Estimates from a network trained on simulations:

## Ba₂Ca₃Ge₂N₆ (C2/c, no. 15), (100) slab
ML-r²SCAN results
ionization potential: 2.16 eV